Estimates for ideal, clean interfaces

Formula; Theory; Remark; Result
half-Heusler ZrCoBi(110)/PuBr3-type DyCl₃(021) junction; surrogate r2SCAN+rVV10; -; interface separation energy 0.91 J/m^2
cubic GaP(110)/cubic C(100) junction; surrogate r2SCAN+rVV10; -; interface separation energy 3.61 J/m^2
fcc Pb(100)/cubic ScAl₃(111) junction; surrogate r2SCAN+rVV10; -; interface separation energy 1.34 J/m^2
Pnma NiSi(011) on P63/mmc Er(10-11); surrogate r2SCAN+rVV10; -; interface separation energy 3.76 J/m^2
hexagonal ZnO(112̄0)/orthorhombic antiperovskite Ba₃GeO(010) junction; surrogate r2SCAN+rVV10; -; interface separation energy 1.28 J/m^2
P6/mmm YCu5(0001) on P-6m2 MoC(10-11); surrogate r2SCAN+rVV10; -; interface separation energy 3.24 J/m^2
P63/mmc WS2(0001) on P63/mmc YSF(0001); surrogate r2SCAN+rVV10; -; interface separation energy 0.21 J/m^2
cubic LaTe(100)/hexagonal Co(0001) junction; surrogate r2SCAN+rVV10; -; interface separation energy 1.99 J/m^2
orthorhombic ZrTe₅(010)/zinc-blende BeTe(111)A junction; surrogate r2SCAN+rVV10; this method failed a lab check: work of separation; interface separation energy 0.38 J/m^2
hexagonal BaNiO₃(101̄0)/palmierite-type Ba₃P₂O₈(0001) junction; surrogate r2SCAN+rVV10; -; interface separation energy 0.77 J/m^2
Os(0001) on Sr-ended SrZrO3(101) (orthorhombic perovskite structure); surrogate r2SCAN+rVV10; this method failed a lab check: a work of adhesion's change between two substrates; work of interfacial separation per unit area 0.92 J/m^2
α-Pt₂Si(100)/orthorhombic LaOS(111) junction; surrogate r2SCAN+rVV10; this method failed a lab check: work of separation; interface separation energy 0.99 J/m^2